A fitted model's guesses

When InZn₂Cu₃ in I4/mmm, No. 139 is calculated with ML-r²SCAN, the lateral contraction ratio ν is 0.376. We ran ML-r²SCAN on MgCuPdSr in R3m, No. 160 and found that its lateral contraction ratio ν is 0.297. We ran ML-r²SCAN on CaRh2V2B in P4/mmm and found that its lateral contraction ratio ν is 0.295. We ran ML-r²SCAN on Sr10V3P3Cl2O24 in P21 and found that its lateral contraction ratio ν is 0.288. We ran ML-r²SCAN on AgGaSe2 in P21/c and found that its lateral contraction ratio ν is 0.340. We ran ML-r2SCAN+rVV10 on Mg6PdSe5 in C2/m and found that its lateral contraction ratio ν is 0.260. We ran ML-r²SCAN on In₅ScS₄ in P2/m, No. 10 and found that its lateral contraction ratio ν is 0.293. When ScCo6Sn6 in P6/mmm is calculated with ML-r²SCAN, the lateral contraction ratio ν is 0.249. When Fe₂TiMgCaO₈ in C2/c, No. 15 is calculated with ML-r2SCAN+U, the lateral contraction ratio ν is 0.283. We ran ML-r²SCAN on TiTaAu4 in P4/mmm and found that its lateral contraction ratio ν is 0.374. When WCu₈InAl₆Sr₄ in I4̄, No. 82 is calculated with ML-r²SCAN, the lateral contraction ratio ν is 0.305. We ran ML-r²SCAN on Zn₈Ag₃Y₃ in Immm, No. 71 and found that its lateral contraction ratio ν is 0.313. We ran ML-r²SCAN on ZnScSi₂ in Pbam, No. 55 and found that its lateral contraction ratio ν is 0.248. When MgGeP in R-3m is calculated with ML-r²SCAN, the lateral contraction ratio ν is 0.282. When Al₅Ca₄Sc in P4/mmm, No. 123 is calculated with ML-r²SCAN, the lateral contraction ratio ν is 0.231. We ran ML-r²SCAN on AlZnPdTi in F4̄3m, No. 216 and found that its lateral contraction ratio ν is 0.375.